A fitted model's guesses for materials that may not exist (not first-principles results).

According to ML-r²SCAN, from the Fermi surface, Sr12La3Co11O34 (No. 63) has a mean plasma frequency of 1.32 eV.

According to ML-r2SCAN meta-GGA, a-Mg0.44Si0.42La0.14O0.74N0.5 (remark: a learned potential made the glass) has a formation energy of -2.27 eV/atom.

At the ML-r2SCAN meta-GGA level, LaY3Ge6Ir8Pd2 (No. 107) shows a plasma frequency of 3.17 eV.

According to ML-HSE06 hybrid DFT, a (101)-oriented BeSi3B21P3 surface (No. 6) (from the bulk band edges) has an ionization energy of 5.90 eV.

According to ML-r²SCAN+rVV10 with HSE06 band edges, a film of CoAl(110) on wolframite-type ZnWO4(010) has an electron barrier of 0.45 eV.

At the ML-r2SCAN meta-GGA level, the (01-12) surface of CaBeO2 (P3121) shows an ionization energy of 5.42 eV.

According to ML-r2SCAN meta-GGA, BeAlInTeS3 (Pca21) has a bulk modulus of 43.5 GPa.

At the ML-HSE06 hybrid DFT level, Zn3AlSb3 (No. 5) shows an estimated band gap of 0.59 eV.

At the ML-r²SCAN+rVV10 level, cubic PtP2(110)/cubic CaSe(100) (remark: this method failed a lab check) shows a work of separation of 0.66 J/m².

At the ML-r2SCAN meta-GGA level, Y3Au in contact with a-SiO2 (remark: a learned potential made the glass; this method failed a lab check) shows an effective work function of 3.23 eV.

At the ML-r²SCAN+U level, Zr and Pr on each other's sites in Pr2NiZrO6 (P21/c) (charge: 0) shows an energy to exchange two nearby atoms of 1.94 eV.

At the ML-GGA-PBEsol level, V4Cr4Sb2Au6N5 (No. 119) shows a phonon-limited resistivity at 300 K of 48 μΩ cm.